These calculated values have been blurred a little, so none is exact

| formula | case | method | remark | ε(+/0) − E_v [eV] |
|---|---|---|---|---|
| monoclinic hafnia | hafnium-site strontium paired with hafnium-site silicon (SrHf–SiHf) | approximate HSE06 | the host may rearrange around Si_Hf–Sr_Hf(+1); a lower state of Si_Hf–Sr_Hf(+1) may be missing; the host may rearrange around Si_Hf–Sr_Hf(0) | 0.24 |